compound; space group; method; remark; result
GaSb/In0.375Al0.1875Ga0.4375Sb on GaSb(001); -; ML-HSE06+SOC; this method failed a lab check; electron barrier from the first layer into the second 0.09 eV
Zn₃In₆SiSn₃P₁₃; P4̄2m, tetragonal; ML-HSE06+D3; -; energy of formation -0.20 eV per atom
amorphous Ge₁₁S₂₂Te₆₇; -; ML-r²SCAN+D3; a learned potential made the glass; formation energy 0.03 eV/atom
La₂Cu₁₀Ni₂Ge₇Ir₆; P1, triclinic; ML-DFT (r2SCAN); without LO-TO splitting; top optical phonon 297 cm⁻¹